Surrogate-model predictions

{"compound": "polar orthorhombic HfO2", "system": "H atom at an interstitial site beside substitutional S on the O sublattice", "method": "ML-estimated HSE06", "pair binding energy for a Fermi level at the host's own trapped hole's level [eV]": -1.07}
{"compound": "α-Al2O3", "system": "tin substituting for aluminum next to zinc at an aluminum site", "method": "ML-HSE06", "binding energy of the pair in charge state +2 [eV]": -0.3}